# Surrogate-model predictions (not first-principles results)

1. Fm-3m LaSb(100)/Pm-3n Nb3Au(110) interface: ML-r2SCAN+rVV10 (remark: this method failed a lab check) work of separation 2.3 J/m²
2. P6/mmm BaAg5(11-21) on C2/c GdNbO4(010): ML-r2SCAN+rVV10 (remark: this method failed a lab check) work of separation 0.7 J/m²
3. Pbcn V2C(010)/R-3m Ba3P2O8(0001) interface: ML-r2SCAN+rVV10 (remark: this method failed a lab check) work of separation 0.9 J/m²
4. P63/mmc Zn(0001)/Pnma BaCl2(001) interface: ML-r2SCAN+rVV10 (remark: this method failed a lab check) work of separation 0.4 J/m²
5. Pnma HfSi(001)/P-43m Cu3TaS4(110) interface: ML-r2SCAN+rVV10 (remark: this method failed a lab check) work of separation 1.5 J/m²
6. Imm2 SrSi6N8(010) on P42/mnm SnO2(110): ML-r2SCAN+rVV10 (remark: this method failed a lab check) work of separation 2.2 J/m²
7. Cmce Ga(100)/Fm-3m LiBr(100) interface: ML-r2SCAN+rVV10 (remark: this method failed a lab check) work of separation 0.3 J/m²
8. Fm-3m NiSi2(111)/P-3m1 MgBr2(0001) interface: ML-r2SCAN+rVV10 (remark: this method failed a lab check) work of separation 0.2 J/m²